Machine-learning estimates, not calculations

P4/mmm PdHg(101) on P4/mbm Mo3B2(100) / ML-estimated r²SCAN+rVV10 / ideal work of separation 2.97 J/m²
Pnma IrGe(011) on C2/m Sc2Si2O7(010) / ML-estimated r²SCAN+rVV10 (remark: this method failed a lab check: work of separation) / ideal work of separation 1.01 J/m²